Estimates, from a fitted model

# ML-estimated band gap [electronvolts]; ML-estimated melting point [K]
InLaBa2Te5 is 1.4, 1369
Si0.05TeSn0.95 is 0.27, 990
GeAsRu is 0.57, 1405
Sr2Cr0.45Re1.55O6 is 0.47, 1898
C0.2Sn2.8N4 is 1.9, 1504
Li8CdC6S2P6 is 2.7, 760
CsZr0.9W1.1O6 is 3.7, 1732
V0.85Co0.15Cl2 is 2.4, 989
Ba1.6Eu0.001Cl0.399I is 1.8, 1157
CdNdSe2Br is 2.1, 1204
Sn3AsAu3O5F10 is 2.7, 753
MnAs4SO8 is 3.1, 784
Cu1.87Ag0.2Zn1.06B0.86Si0.1Se4 is 2.3, 1185